Approximate values: calculated results with some random noise added.

The approximate HSE06 functional places the (2−/−) charge transition level above the VBM for N_O–N_O in rutile germanium dioxide (P42/mnm, no. 136) at 2.28 eV.
[approximate HSE06] The pair binding energy (energy released on pairing) for neutral pair from neutral constituents for H_i–Ge_Ga in monoclinic gallium oxide is about 0.81 eV.
Next is Al on Zr's site next to Ti on Hf's site in HfZrO4 (Pc, an ordered alloy), where approximate r2SCAN puts the pair binding energy (energy released on pairing) for Al_Zr^- + Ti_Hf^- → (Al_Zr–Ti_Hf)^2- at -0.1 eV.
In the approximate r2SCAN description of Al on Hf's site next to Sr on Hf's site in HfO2 (Pca21) (remark: the host may rearrange around Al_Hf–Sr_Hf(-1)), the (3−/−) charge transition level above the VBM is 0.76 eV.
We consider the In0.625Al0.375As0.9375Sb0.0625/InAs heterojunction, pseudomorphic on InAs(110), for which the approximate HSE06+SOC valence band offset ΔEv (positive if lower in InAs) is -0.01 eV.
For reference, the approximate HSE06 energy of partitioning from GaN into In0.25Ga0.75N for As in place of N at the interface of In0.25Ga0.75N on GaN(0001) (2.85×10¹⁴ per cm²) is -0.41 eV.
The approximate r2SCAN data give the Em (3D, upper bound) for Ta migration by the interstitial mechanism in Al2O3 (C2/m, θ-phase, charge +2, unpaired electrons: 1) as about 2.7 eV.
Within approximate r2SCAN+rVV10 with HSE06 band edges, the conduction band offset ΔEc (positive if lower in BaSnF6) for R-3c RhF3(10-14) on R-3 BaSnF6(01-12) comes to about -1.44 eV.
Q: What is the approximate dielectric-dependent hybrid+SOC conduction band offset ΔEc (positive if lower in KNbO3) for the KNbO3/PbHfO3 heterojunction, pseudomorphic on SrHf0.5Ti0.5O3(001) (remark: this method failed a lab check: barrier for electrons)? A: 0.97 eV.
The value we adopt for the approximate HSE06 pair binding energy (energy released on pairing) for neutral pair from neutral constituents of H_i–H_i in beta-silicon nitride is 4.2 eV.
For substitutional O on the As site at the Al0.25Ga0.75As/GaAs(001) interface (1.56·10¹⁴ at./cm²), approximate r2SCAN gives the energy change on moving the impurity from the main interface site to the arsenic site in the eighth atomic layer of GaAs as about 0.55 eV.
In the case of H_i–Ca_Zr in monoclinic zirconia (P21/c, no. 14) (remark: the host may rearrange around Ca_Zr(0)), the pair binding energy (energy released on pairing) for neutral pair from neutral constituents from approximate HSE06 is 3.6 eV.
Here the dopant energy at the interface relative to that in bulk In0.5Al0.5As for Be incorporated on Al or In sites at the In0.5Al0.5As/InP(001) heterojunction interface (0.72·10¹⁴ at./cm²) is given by approximate r2SCAN as -0.07 eV.
The approximate HSE06 data give the pair binding energy (energy released on pairing) for neutral pair from neutral constituents for H_i–C_O in HZO (Pc, no. 7, compositionally ordered alloy) as about 3.4 eV.
Evaluating the electron barrier height for Ti4P3 on ZnSe(110) (remark: this method failed its lab check) with approximate r2SCAN with HSE06 band edges gives 0.20 eV.
